Surrogate-model predictions

compound	symmetry	system	method	remark	result
HfZrO4	Pc	Fe on Hf's site next to interstitial K, an ordered alloy	surrogate HSE06	shallow levels aren't counted	transition level below conduction band (-2/-3) 0.15 eV
zinc-blende gallium arsenide	-	Cu–Ge complex (Cu_i–Ge_Ga)	ML-predicted HSE06	shallow levels aren't counted	transition level above valence band (+2/0) 0.94 eV
4H-silicon carbide	#186	Nb–As complex (NbSi–AsSi)	ML-estimated HSE06	-	binding energy (positive if they attract) (As_Si(+1) + Nb_Si(+1) → As_Si–Nb_Si(+2)) -0.43 eV
alpha-quartz silica	#154	S–F complex (SO–FO)	ML-HSE06	-	binding energy (positive if they attract) (F_O(+1) + S_O(0) → F_O–S_O(+1)) 0.59 eV
alpha-alumina	#167	Ti–Na complex (TiAl–NaAl)	ML-predicted HSE06	-	binding energy (positive if they attract) (Na_Al(-2) + Ti_Al(-1) → Na_Al–Ti_Al(-3)) -0.83 eV
polar orthorhombic hafnium oxide	-	Pd_i migration, neutral	surrogate r2SCAN	-	migration barrier 1.12 eV
monoclinic ZrO2	P21/c	C on Zr's site next to Ca on Zr's site	ML-HSE06	-	binding energy (positive if they attract) (C_Zr(0) + Ca_Zr(-2) → C_Zr–Ca_Zr(-2)) 0.8 eV
C	Fd-3m	Sb on C's site next to interstitial C	surrogate HSE06	shallow levels aren't counted	transition level above valence band (+2/+1) 0.09 eV
Si	Fd-3m	Al migration by the interstitial mechanism, diamond-cubic, charge -1	ML-estimated r2SCAN	-	migration barrier 1.06 eV
bixbyite In2O3	Ia-3	F on O's site next to In on O's site	surrogate HSE06	-	binding energy (positive if they attract) (F_O(+1) + In_O(+3) → F_O–In_O(+4)) -0.62 eV